Values estimated by a neural network for real and hypothetical materials (not simulated directly).

When Ni₂PtCu₅ (space group I4/mmm, No. 139) is calculated with ML-r2SCAN, the formation energy is -0.03 eV/atom.